Crystal	Theory	Remark	Result
junction between Bi0.5Y0.5GaO3 and PbTiO3, (001) orientation, at the in-plane lattice constant of Ca0.5Pb0.5SnO3	an ML model of a dielectric-dependent hybrid+SOC	this method failed a lab check	CBO (PbTiO3 relative to Y0.5Bi0.5GaO3) -1.4 eV
β-Al0.5In0.5GaO3/β-Al0.5In0.25Ga1.25O3 on β-Al0.75In0.5Ga0.75O3(010)	an ML model of a dielectric-dependent hybrid+SOC	this method failed a lab check	CBO (β-Al0.5In0.25Ga1.25O3 relative to β-Al0.5In0.5GaO3) 0.3 eV
NaTa0.75Sb0.25O3/K0.5Ag0.5SbO3 on NdGaO3(001)	an ML model of a dielectric-dependent hybrid+SOC	this method failed a lab check	CBO (K0.5Ag0.5SbO3 relative to NaTa0.75Sb0.25O3) -2.7 eV
junction between KSb0.25Nb0.75O3 and LaScO3, (001) orientation, at the in-plane lattice constant of KTaO3	an ML model of a dielectric-dependent hybrid+SOC	this method failed a lab check	CBO (LaScO3 relative to KNb0.75Sb0.25O3) 3.2 eV
β-Al1.5Ga0.5O3/β-Al1.25Ga0.75O3 on β-Al0.5In0.25Ga1.25O3(010)	an ML model of a dielectric-dependent hybrid+SOC	this method failed a lab check	CBO (β-Al1.25Ga0.75O3 relative to β-Al1.5Ga0.5O3) -0.2 eV
junction between LaIn0.25Ga0.75O3 and SrSnO3, (001) orientation, at the in-plane lattice constant of PbZr0.75Sn0.25O3	an ML model of a dielectric-dependent hybrid+SOC	this method failed a lab check	CBO (SrSnO3 relative to LaGa0.75In0.25O3) -1.6 eV
β-Al0.25In0.5Ga1.25O3/β-Al1.25In0.5Ga0.25O3 on β-Al0.25Ga1.75O3(010)	an ML model of a dielectric-dependent hybrid+SOC	this method failed a lab check	CBO (β-Al1.25In0.5Ga0.25O3 relative to β-Al0.25In0.5Ga1.25O3) 0.7 eV
junction between SrSnO3 and LaY0.75Al0.25O3, (001) orientation, at the in-plane lattice constant of BaSnO3	an ML model of a dielectric-dependent hybrid+SOC	this method failed a lab check	CBO (LaAl0.25Y0.75O3 relative to SrSnO3) 3.2 eV
BiGaO3/Ba0.5Pb0.5SnO3 on KTaO3(001)	an ML model of a dielectric-dependent hybrid+SOC	this method failed a lab check	CBO (Ba0.5Pb0.5SnO3 relative to BiGaO3) -0.6 eV
junction between Na0.5K0.5TaO3 and Pb0.5Ca0.5TiO3, (001) orientation, at the in-plane lattice constant of LaInO3	an ML model of a dielectric-dependent hybrid+SOC	this method failed a lab check	CBO (Ca0.5Pb0.5TiO3 relative to K0.5Na0.5TaO3) -0.3 eV
junction between NaSbO3 and LaIn0.25Al0.75O3, (001) orientation, at the in-plane lattice constant of LaAlO3	an ML model of a dielectric-dependent hybrid+SOC	this method failed a lab check	CBO (LaAl0.75In0.25O3 relative to NaSbO3) 3.1 eV
junction between β-Al1.25In0.25Ga0.5O3 and β-Ga0.5Al1.5O3, (001) orientation, at the in-plane lattice constant of β-Ga2O3	an ML model of a dielectric-dependent hybrid+SOC	this method failed a lab check	CBO (β-Al1.5Ga0.5O3 relative to β-Al1.25In0.25Ga0.5O3) 0.6 eV